an ML model of the study of a defect (r²SCAN, against HSE06's band edges) gives interstitial B in Y3Hf4O12F [R3] (remark: further charges may be stable) a defect's formation energy in mid-gap, under the growth that favours it of 0.71 eV. ML-r²SCAN+D4 predicts that monoclinic MnTi4Se8 [C2/m, No. 12] has a shear modulus of 33.5 GPa. ML-HSE06 + spin-orbit coupling predicts that the Ge0.9375Si0.0625/GaAs interface, pseudomorphic on GaAs(001) (remark: this method failed a lab check) has an electron barrier from the first layer into the second of -0.01 eV. ML-r²SCAN+rVV10 predicts that tetragonal Sn (100)/hexagonal AlB2 (0001) (remark: this method failed a lab check) has a work of separation of 1.46 J/m². ML-r2SCAN gives amorphous S69Sr24Mg7 oxynitride with 14% N (remark: a learned potential made the glass) a formation energy of -2.24 eV/atom. ML-r2SCAN gives a dilute La dopant in body-centered cubic Nb a heat of solution from its element of 2.02 eV. ML-HSE06 + spin-orbit coupling predicts that In0.5Al0.25Ga0.25As/Al0.6875Ga0.3125As0.1875Sb0.8125 on GaSb(001) (remark: this method failed a lab check) has a hole barrier from the first layer into the second of -0.21 eV. ML-r²SCAN with hybrid band edges gives the a-Si0.8Sc0.2O0.76N0.76/SiGe interface (remark: a learned potential made the glass; this method failed a lab check) an electron barrier of 2.36 eV. ML-r²SCAN with HSE06 band edges predicts that Al on N's site in SrMg2AlN3 [Pbca] (in the growth that favours it most) (remark: further charges may be stable) has a formation energy with Fermi level in mid gap of 5.59 eV. ML-r2SCAN predicts that cubic ZnSb2S4 [Fd-3m, No. 227] (remark: without LO-TO splitting) has a highest zone-center phonon of 320 cm⁻¹. ML-r²SCAN+rVV10 predicts that a film of K (110) on scheelite-structured HfGeO4 (112) (remark: this method failed a lab check) has a work of separation of 1.41 J/m². ML-HSE06 gives NaNb3O8 [Cmcm] an estimated band gap of 4.13 eV. ML-r2SCAN gives the AlAs (001)/Nb3Te interface an interface energy of 0.76 J/m². ML-r²SCAN+rVV10 predicts that amorphous Hf0.63Ca0.37O1.63 (remark: a learned potential made the glass) has a formation energy of -3.61 eV/atom. ML-r²SCAN+rVV10 predicts that perovskite NdScO3 (001)/cubic AgBr (100) (remark: this method failed a lab check) has a work of separation of 0.89 J/m². ML-r²SCAN+rVV10 with HSE06 band edges gives the Ta (111)/single-layer antimonene junction (remark: this method failed a lab check) an electron barrier of 1.21 eV.